Approximate values from a learned model for real and hypothetical materials

When largely disordered NbTl on amorphous HfO2 is calculated with ML-r2SCAN meta-GGA (remark: a learned potential made the glass), the unrelaxed interfacial separation energy per unit area is 1.07 J/m^2.
When HfZn2 on CdS (0001) is calculated with ML-r2SCAN meta-GGA, the interface energy is -0.47 J/m^2.
We ran ML-r²SCAN with HSE06's shift on amorphous Si27.7Y8.1Al2.7O41.9N19.7 (remark: a learned potential made the glass; this method failed a lab check) and found that its estimated Tauc gap is 5.05 eV.
When In0.125Ga0.875As0.6875P0.3125/Al0.25Ga0.75As0.375P0.625 on GaAs(001) is calculated with ML-HSE06 with spin–orbit coupling (remark: this method failed a lab check), the valence band offset E_v(In0.125Ga0.875As0.6875P0.3125) − E_v(Al0.25Ga0.75As0.375P0.625) is 0.21 eV.